Machine-learning estimates for possibly hypothetical materials (not first-principles results)

| formula | functional | remark | static relative permittivity εr |
|---|---|---|---|
| non-crystalline Si72Te11Ti17 | ML-r²SCAN | a learned potential made the glass | 18 |